crystal & symmetry & method & energy difference between the first and second conduction bands [eV] \\
\hline
calcium chromium sulfide CaCr₂S₄ & Imma & ML-DFT-r2SCAN & 0.10 \\
SrV2PtO8 & C2/c & ML-DFT-r2SCAN & 0.12 \\
Fr₂Cs₅Rb₃Np₃U₂O₂₀ & P1̄ & ML-r²SCAN+rVV10 & 0.15 \\
Na₃VOS₃ & I4̄ & ML-r²SCAN+rVV10 & 0.10 \\
Cs₂K₂LiZn₂AgO₅ & P1 & ML-DFT-r2SCAN & 1.20 \\
LiCdAsI₆ & P312 & ML-r²SCAN+rVV10 & 0.23 \\
Sn₂Sb₂O₇ & Fd3̄m & ML-DFT-r2SCAN & 0.20 \\
C₁₁H₁₂I₃N₂O₂PS & P1̄ & ML-r²SCAN+rVV10 & 0.09 \\
C8H7ClFNiO & Cc & ML-r²SCAN+rVV10 & 0.01 \\
SnH₂Cl₂ & C2/m & ML-r²SCAN+rVV10 & 0.86 \\
aluminum orthoniobate & P2/c & ML-DFT-r2SCAN & 0.15 \\
francium lithium chloride FrLiCl₂ & C2/c & ML-r²SCAN+rVV10 & 1.04 \\